Within ML-DFT (r2SCAN), Mg5TiCu4 [No. 123] is found to have a universal anisotropy index of 2.0.
Within ML-r2SCAN+rVV10, Sr2PtAg [Cm] is found to have a reflectance (450 nm) of 42 %.
BaZn3(FeO3)2F2 [No. 147] (at a temperature of 300 K) was studied in ML-DFT (r2SCAN), where its four phonon percent of heat carrying phonons scattering equals 11.
Zr2TiCr3P3O18 [No. 102] was studied in ML-r2SCAN+U, where its hole density of states mass equals 10 m_e.
Rb2Li2TeS [No. 99] was studied in ML-r2SCAN+rVV10, where its formation energy with spin-orbit coupling equals -1.3 eV/atom.
NaGaPtCl6 [No. 163] was studied in ML-r2SCAN+rVV10, where its distance to the next conduction band equals 0.0 eV.
Within ML-r2SCAN shifted to the HSE06 gap + SOC, KBi2Cl7 [P-1] is found to have a refractive index at 589 nm of 2.1.
Ca6TiZn2Sb4PdO20 [No. 12] was studied in ML-r2SCAN+U, where its elastic constant (C11) equals 248 GPa.